Predictions of a model fitted to DFT for possibly hypothetical materials (not simulated directly):

When crystalline Pd3Mo on amorphous ZrO2 is calculated with ML-r2SCAN meta-GGA (remark: a learned potential made the glass), the W_sep (unrelaxed) is 2.03 J m-2.
When the amorphous alumina–crystalline Mo3ScIr4 interface, interfacial oxygen 2 nm⁻² is calculated with ML-r2SCAN meta-GGA (remark: a learned potential made the glass), the W_sep (unrelaxed) is 2.78 J m-2.
We ran ML-r2SCAN meta-GGA on the amorphous zirconia–Pt3Sn interface (remark: a learned potential made the glass) and found that its W_sep (unrelaxed) is 1.05 J m-2.
When the amorphous zirconia–crystalline W3Ir interface is calculated with ML-r2SCAN meta-GGA (remark: a learned potential made the glass), the W_sep (unrelaxed) is 3.26 J m-2.
When the amorphous zirconia–crystalline NbTaN2 interface is calculated with ML-r2SCAN meta-GGA (remark: a learned potential made the glass), the W_sep (unrelaxed) is 2.14 J m-2.
We ran ML-r2SCAN meta-GGA on Ti3Al on amorphous HfO2 with 2 O/nm² between them (remark: a learned potential made the glass) and found that its W_sep (unrelaxed) is 3.78 J m-2.
We ran ML-r2SCAN meta-GGA on the amorphous hafnium oxide–AuMn interface, interfacial oxygen 7 nm⁻² (remark: a learned potential made the glass) and found that its W_sep (unrelaxed) is 3.02 J m-2.
When the amorphous alumina–largely disordered cadmium interface is calculated with ML-r2SCAN meta-GGA (remark: a learned potential made the glass), the W_sep (unrelaxed) is 0.56 J m-2.
When the amorphous hafnium silicate–Ir3Zr interface is calculated with ML-r2SCAN meta-GGA (remark: a learned potential made the glass), the W_sep (unrelaxed) is 1.77 J m-2.
We ran ML-r2SCAN meta-GGA on the amorphous hafnium oxide–PtTi interface (remark: a learned potential made the glass) and found that its W_sep (unrelaxed) is 3.34 J m-2.
When the amorphous zirconia–iridium monosilicide interface is calculated with ML-r2SCAN meta-GGA (remark: a learned potential made the glass), the W_sep (unrelaxed) is 2.07 J m-2.
We ran ML-r2SCAN meta-GGA on the amorphous zirconia–crystalline In3TiN4 interface (remark: a learned potential made the glass) and found that its W_sep (unrelaxed) is 1.85 J m-2.